Surrogate-model predictions

ML-predicted r2SCAN run on ZrO2, S interstitial carrying total charge 0, tetragonal finished: rate-limiting migration barrier = 0.94 eV
surrogate r2SCAN run on ZrSiO4, As_O bound to a nearest-neighbour O vacancy carrying total charge +1, zircon-type finished: migration barrier = 2.84 eV
surrogate HSE06 run on HfSiO4, Se_O with a neighbouring V_O with charge -2, zircon-type finished: migration barrier = 4.53 eV
ML-r2SCAN run on In2O3 in Ia-3, interstitial W in charge state +1, bixbyite finished: kinetic barrier to long-range diffusion = 1.5 eV